These calculated values have been blurred a little, so none is exact

wurtzite AlN [P63mc], Zr on Al's site next to a vacancy of Al | approximate HSE06 hybrid DFT | (+/0) charge transition level above the VBM 1.12 eV
zinc blende silicon carbide, Si vacancy | approximate HSE06 hybrid DFT (remark: v_Si can rearrange into a lower defect) | (0/−) charge transition level above the VBM 1.48 eV
polar orthorhombic hafnium oxide [Pca2$_{1}$, orthorhombic], pair made of Hf-site Si and Hf-site Al | approximate HSE06 hybrid DFT (remark: the host may rearrange around Al_Hf–Si_Hf(+1)) | (+/0) charge transition level above the VBM 1.36 eV
quartz (silica) [P3$_{2}$21, trigonal], pair made of Si-site Ga and O-site C | approximate HSE06 hybrid DFT (remark: C_O–Ga_Si can rearrange into a lower defect) | E$_{b}$ (energy released on pairing) for C$_{\mathrm{O}}$ (q = 0) + Ga$_{\mathrm{Si}}$ (q = -1) ⇌ (C$_{\mathrm{O}}$–Ga$_{\mathrm{Si}}$) (q = -1) -0.1 eV
HfZrO4 [Pc], N on O's site next to Si on Hf's site, an ordered alloy | approximate HSE06 hybrid DFT | (2+/−) charge transition level above the VBM 1.59 eV
bixbyite In2O3 [Ia-3], N on O's site next to interstitial H | approximate HSE06 hybrid DFT (remark: N_O–H_i(+6) is lower with its parts further apart; N_O–H_i(+6) may not be converged; N_O–H_i(+4) may not be converged; the host may rearrange around N_O–H_i(+6)) | (6+/4+) charge transition level above the VBM 0.42 eV
monoclinic ZrO2 [P21/c], Ta on Zr's site next to Y on Zr's site | approximate HSE06 hybrid DFT | E$_{b}$ (energy released on pairing) for Ta$_{\mathrm{Zr}}$ (q = +1) + Y$_{\mathrm{Zr}}$ (q = -1) ⇌ (Ta$_{\mathrm{Zr}}$–Y$_{\mathrm{Zr}}$) (q = 0) 0.33 eV
gallium nitride (GaN), pair made of Ga-site Zn and Ga-site Sc | approximate HSE06 hybrid DFT | (0/−) charge transition level above the VBM -0.2 eV
alumina (Al$_{2}$O$_{3}$) [C2/m, monoclinic], interstitial N (N$_{\mathrm{i}}$) diffusion, θ-phase, triply negative | approximate HSE06 hybrid DFT | migration barrier height along [0 1 0] 1.64 eV
zinc sulfide (ZnS) [F$\bar{4}$3m, cubic], interstitial Sn (Sn$_{\mathrm{i}}$) diffusion, zinc-blende, net charge 0 | approximate r2SCAN meta-GGA (remark: The lowest form's or the saddle's largest moves, in the smaller cell and then in HSE06, add up to over 0.8 Å, so HSE06's value is less sure) | E$_{mig}$ for 3D diffusion 0.72 eV
C [Fd-3m], Ge on C's site next to Mg on C's site | approximate HSE06 hybrid DFT | E$_{b}$ (energy released on pairing) for Ge$_{\mathrm{C}}$ (q = 0) + Mg$_{\mathrm{C}}$ (q = -1) ⇌ (Ge$_{\mathrm{C}}$–Mg$_{\mathrm{C}}$) (q = -1) 0.53 eV
silicon (Si), pair made of H in an interstitial position and substitutional Ag | approximate HSE06 hybrid DFT | E$_{b}$ (energy released on pairing) for Ag$_{\mathrm{Si}}$ (q = -1) + H$_{\mathrm{i}}$ (q = +1) ⇌ (Ag$_{\mathrm{Si}}$–H$_{\mathrm{i}}$) (q = 0) 1.5 eV